At the ML-r2SCAN with HSE06 band edges level, S on O's site in BaV2O6 (P-31m) (remark: further charges may be stable) shows a charge-state transition level (+/0) referenced to the VBM of 1.79 eV.
According to ML-r2SCAN, the (10-1) surface plane of monoclinic La8Zn2Ge (C2/m, #12) has a carbon adsorption energy calculated with the r²SCAN functional of 1.23 eV.
At the ML-r2SCAN level, tetragonal Hf3Cl2 (P4_2/m, #84) shows a predicted E_g of 0.00 eV.
At the ML-r2SCAN+rVV10 level, amorphous La0.62In0.38O1.5 (remark: a learned potential made the glass) shows a density ρ of 6.40 g/cm³.
At the ML-optB86b-vdW level, SrSO3 (P21/m) shows a predicted E_g of 4.40 eV.
According to ML-HSE06, the (10-10) surface of Ba2CaO3 (P-3m1) (from the bulk band edges) has an ionization potential (IP) of 4.01 eV.
According to ML-r2SCAN+rVV10 with HSE06 band edges, a lanthanum-on-barium substitution (LaBa) in hexagonal Ba3Sr3Sb2N2 (P6_3/mmc, #194) (remark: further charges may be stable) has a charge-state transition level (+/0) referenced to the VBM of 1.37 eV.
According to ML-r2SCAN, the (10-10) surface plane of rhombohedral La4GaW2N9 (R3c, #161) has a surface formation energy of 1.26 J/m².
According to ML-HSE06 + spin-orbit coupling, the In0.9375Al0.0625As0.1875P0.8125/ZnS0.5Se0.3125Te0.1875 interface, coherently strained to (110)-oriented Si0.75Ge0.25 (remark: this method failed a lab check) has a valence band offset E_v(first layer) − E_v(second layer) of 0.69 eV.
At the ML-r2SCAN level, a CoAl/GaAs (100) Schottky junction shows an interface energy of 1.45 J/m².
At the ML-HSE06 level, tetragonal C12H36I2Bi4Tc (I-42m, #121) shows a predicted E_g of 2.27 eV.
According to ML-r2SCAN+rVV10, averaged at 300 K, triclinic C21H21NO (P1, #1) has an average effective mass of holes of 10.9 m_0.
According to an ML model of a learned potential, amorphous Si0.67Al0.26Sc0.07O1.835 has a density ρ of 2.38 g/cm³.
According to ML-r2SCAN+rVV10 with HSE06 band edges, a selenium-on-phosphorus substitution (SeP) in monoclinic Ca3In2P4 (C2/c, #15) (remark: further charges may be stable) has a charge-state transition level (+/0) referenced to the VBM of 1.41 eV.
At the ML-HSE06 level, rhombohedral MgCo(CO3)2 (R-3, #148) shows an ion-clamped dielectric constant of 2.94.
According to ML-r2SCAN, quasi-harmonic to first order, Ca3YV7Ga4Re (P4/mmm) has an α_V/3 at room temperature (r2SCAN) of 11.4 ×10⁻⁶ K⁻¹.